rutile-type GeO$_{2}$(110) covered by Nb(110) by ML-r²SCAN+rVV10 with HSE06 band edges → n-SBH 0.5 eV
Li$_{3}$PO$_{4}$(110) covered by Pt(111) by ML-r²SCAN+rVV10 with HSE06 band edges → n-SBH 5.4 eV
GaN(10$\bar{1}$0) covered by Sn(100) by ML-r²SCAN+rVV10 with HSE06 band edges → n-SBH 1.1 eV
Ga(010) on YAlO3(001) (orthorhombic perovskite structure) by ML-r²SCAN+rVV10 with HSE06 band edges → n-SBH 3.3 eV
Y(0001) on LiTaO3(10−10) (lithium niobate structure) by ML-r²SCAN+rVV10 with HSE06 band edges → n-SBH 0.6 eV
rutile-type TiO$_{2}$(101) covered by Cu(111) by ML-r²SCAN+rVV10 with HSE06 band edges → n-SBH 0.4 eV
α-cristobalite-type SiO$_{2}$(101) covered by Cd(0001) by ML-r²SCAN+rVV10 with HSE06 band edges → n-SBH 3.3 eV
Ru(0001) on TiO2(100) (rutile structure) by ML-r²SCAN+rVV10 with HSE06 band edges → n-SBH 0.5 eV
MgSiN$_{2}$(100) covered by Sb(0001) by ML-r²SCAN+rVV10 with HSE06 band edges → n-SBH 3.1 eV
LiF(110) covered by Os(0001) by ML-r²SCAN+rVV10 with HSE06 band edges → n-SBH 6.3 eV
W(110) on In2O3(0001) (corundum structure) by ML-r²SCAN+rVV10 with HSE06 band edges → n-SBH -0.7 eV
Na$_{2}$O(111) covered by Sc(0001) by ML-r²SCAN+rVV10 with HSE06 band edges → n-SBH 1.3 eV
ThO$_{2}$(110) covered by Pd(001) by ML-r²SCAN+rVV10 with HSE06 band edges → n-SBH 3.7 eV
Fe(110) on ZnO(10−10) (wurtzite structure) by ML-r²SCAN+rVV10 with HSE06 band edges → n-SBH -0.1 eV
LaPO$_{4}$(001) covered by Mo(110) by ML-r²SCAN+rVV10 with HSE06 band edges → n-SBH 2.8 eV
BaF$_{2}$(111) covered by AgMg(110) by ML-r²SCAN+rVV10 with HSE06 band edges → n-SBH 2.2 eV